Surrogate-model predictions

I4/mmm Sr2ZnN2(001) on P21/c Pb2O3(100) by ML-estimated r2SCAN+rVV10 -> work per unit area to separate the interface into two free surfaces 1 J/m²
P6/mmm LaCu2(0001) on a P6/mmm LaZn5(0001) substrate by ML-estimated r2SCAN+rVV10 -> work per unit area to separate the interface into two free surfaces 2.8 J/m²
Pd(001) on Pb-ended PbTiO3(100) (tetragonal perovskite structure) by ML-estimated r2SCAN+rVV10 (remark: this method failed a lab check: a work of adhesion's change between two substrates) -> reversible work per unit area to separate the interface into two free surfaces 1.2 J/m²
Pm-3n Mo3Si(111) on a P6_3mc CdBr2(0001) substrate by ML-estimated r2SCAN+rVV10 (remark: this method failed a lab check: work of separation) -> work per unit area to separate the interface into two free surfaces 0.9 J/m²
La(111) on La2SiO5(−101) (X1 oxyorthosilicate structure) by ML-estimated r2SCAN+rVV10 (remark: this method failed a lab check: a work of adhesion's change between two substrates) -> reversible work per unit area to separate the interface into two free surfaces 1.2 J/m²
I-42m Cu2CdSiTe4(001) on P4/nmm SmSF(001) by ML-estimated r2SCAN+rVV10 -> work per unit area to separate the interface into two free surfaces 0.4 J/m²
Pm-3n V3Ge(100) on Fm-3m Rh(100) by ML-estimated r2SCAN+rVV10 -> work per unit area to separate the interface into two free surfaces 5.5 J/m²
I4/mmm ZrH2(101) on a P6/mmm YB2(10-11) substrate by ML-estimated r2SCAN+rVV10 -> work per unit area to separate the interface into two free surfaces 2.3 J/m²
P6_3/mmc Cr2AlC(0001) on a Fm-3m LaSb(100) substrate by ML-estimated r2SCAN+rVV10 -> work per unit area to separate the interface into two free surfaces 2.5 J/m²
Cmcm TaB(010) on a Cmcm TiSi2(021) substrate by ML-estimated r2SCAN+rVV10 -> work per unit area to separate the interface into two free surfaces 4.4 J/m²
Fm-3m Co2FeAl(110) on a P-3m1 Ni2In3(10-10) substrate by ML-estimated r2SCAN+rVV10 -> work per unit area to separate the interface into two free surfaces 2.8 J/m²
I4/mmm Pt2Si(100) on an I4_1/amd Mg2NF(101) substrate by ML-estimated r2SCAN+rVV10 (remark: this method failed a lab check: work of separation) -> work per unit area to separate the interface into two free surfaces 1.3 J/m²